La4Cu2SbAsS10 (space group P-1), neutral copper vacancy, μ_Cu at the Cu-rich limit | ML-r2SCAN+rVV10 | defect formation energy: 1.00 eV
crystalline IrNi on HfO2, interfacial oxygen 4.5 nm⁻² | ML-r²SCAN (remark: a learned potential made the glass; this method failed a lab check) | WF_eff: 5.45 eV
SrNdZnTaO6 (space group P2_1), (1 0 0) surface | ML-r²SCAN | surface formation energy: 1.27 J m⁻²
chalcopyrite magnesium germanium arsenide, (1 0 2) surface | ML-r2SCAN+rVV10 | valence band maximum below the vacuum level: 5.29 eV
Fe8SiS3O17 (space group I222) | ML-r2SCAN+U | hole mass: 26.0 m0
Zr2SBr2 (space group R-3m) | ML-r2SCAN+D4 | estimated energy band gap: 0.00 eV
amorphous Si–Ca–Hf–O (21.4 at.% Si, 10.7 at.% Ca, 4.8 at.% Hf and 63.1 at.% O) | ML-r2SCAN+rVV10 (remark: a learned potential made the glass) | Young's modulus: 76 GPa
rubidium ferrite (RbFeO2) (space group P-62c) | ML-r²SCAN (remark: without LO-TO splitting) | highest phonon wavenumber at q = 0 (without LO–TO splitting): 767 1/cm
SrRhGe (space group P4/nmm), (1 0 1) surface | ML-r²SCAN | surface formation energy: 0.92 J m⁻²
LiMg2Ag3Sn2Se8 (space group I4mm) | ML-r2SCAN+rVV10 | compression modulus: 48.1 GPa
Pt(100) contact to ML SnS2 | ML-r2SCAN+rVV10 with HSE06 band edges (remark: this method failed a lab check) | electron barrier height: 0.40 eV
Pb(111) on RhSi(110) (FeSi structure) | ML-r2SCAN+rVV10 (remark: this method failed a lab check) | work of interfacial separation per unit area: 1.35 J m⁻²